Estimated by a model fitted to DFT

Pt2Si(101) [I4/mmm] on top of KSmS2(10-14) [R-3m]
functional: ML-predicted r2SCAN+rVV10
remark: this method failed a lab check: work of separation
ideal work of separation: 0.97 J/m²